# Properties predicted by machine learning for materials that may not exist

ML-DFT (r2SCAN) run on Sn5P2Se5S5 (Pbcn) finished: electron effective mass m* = 0.7 m_e
ML-r2SCAN+rVV10 run on Ba4V2As8P2S (R-3) finished: electron effective mass m* = 1.8 m_e
ML-r2SCAN+rVV10 run on Rb3RaScBi2Te7 (P-1) finished: electron effective mass m* = 0.7 m_e
ML-DFT (r2SCAN) run on CsSr2GdSn12O16 (P3) finished: electron effective mass m* = 0.7 m_e
ML-r2SCAN+rVV10 run on TbBi7Se12 (Pnma) finished: electron effective mass m* = 0.4 m_e
ML-DFT (r2SCAN) run on BaB2Se3S3 (R3) finished: electron effective mass m* = 1.6 m_e
ML-r2SCAN+rVV10 run on Rb3CeAc2S6 (Cc) finished: electron effective mass m* = 14 m_e
ML-DFT (r2SCAN) run on CsSr2ClO6 (R3) finished: electron effective mass m* = 0.7 m_e
ML-DFT (r2SCAN) run on Na3LiCe2S6 (P21) finished: electron effective mass m* = 45 m_e
ML-DFT (r2SCAN) run on K2UW2O10 (Pnma) finished: electron effective mass m* = 15 m_e
ML-r2SCAN+U run on V6O5F19 (Cm) finished: electron effective mass m* = 11 m_e
ML-DFT (r2SCAN) run on Cs3KBe2F8 (P-3m1) finished: electron effective mass m* = 0.5 m_e